Estimates from a network trained on simulations for known or invented materials (not calculations).

- Y-Pd-Al compound YPd2Al5 (space group No. 71): ML-r2SCAN B/G 2.12
- Y-Zn-Al compound Y2Zn3Al (space group No. 8): ML-r2SCAN B/G 1.43
- La2Sc2Al6SnIrRu (space group No. 38): ML-r2SCAN B/G 1.88
- lanthanum aluminum zinc germanide (La2Al3Zn3Ge3) (space group No. 189): ML-r2SCAN B/G 1.75
- Zr-Mn-Pd compound Zr3Mn2Pd (space group No. 123): ML-r2SCAN B/G 2.67
- Y4CuSe2S (space group No. 10): ML-r2SCAN B/G 1.93
- Sr2Ag4InGe3 (space group P-4m2): ML-r2SCAN B/G 2.61
- Mn-W-Rh compound Mn2WRh (space group No. 123): ML-r2SCAN B/G 2.01
- Fe-Nb-Mo compound Fe4Nb3Mo4 (space group No. 12): ML-r2SCAN B/G 2.50
- Co2Sn3GeRh8 (space group No. 10): ML-r2SCAN B/G 2.56
- Ta-Nb-Pd compound Ta4Nb3Pd (space group No. 123): ML-r2SCAN B/G 3.52
- magnesium cobalt gallium antimonide (Mg2CoGaSb2) (space group No. 72): ML-r2SCAN B/G 1.85
- platinum germanide (Pt3Ge) (space group No. 221): ML-r2SCAN B/G 4.04
- Sr-Ni-Sn compound Sr2NiSn2 (space group No. 12): ML-r2SCAN B/G 1.88
- ordered AuAl0.5Ga1.5 (space group No. 8): ML-r2SCAN B/G 3.80
- beryllium calcium telluride (Be3CaTe4) (space group No. 65): ML-r²SCAN+rVV10 B/G 1.88
- Ba3P6O6N8 (space group No. 147): ML-r2SCAN B/G 1.60
- CuSn2Pd2Pt2Rh (space group No. 38): ML-r2SCAN B/G 3.76
- iron indium boride (Fe5In3B2) (space group No. 127): ML-r2SCAN B/G 2.15
- ordered Bi2Te0.5Se2.5 (space group No. 12): ML-r²SCAN+rVV10 B/G 1.68
- CsHg2Ge2Bi2Pd12 (space group No. 217): ML-r2SCAN B/G 3.40
- Mn-Ni-Pd compound MnNiPd6 (space group No. 123): ML-r2SCAN B/G 2.92
- gadolinium cobalt silicide (GdCo2Si2) (space group No. 139): ML-r2SCAN B/G 1.43
- ZnRh6Ag (space group C2/m): ML-r2SCAN B/G 2.30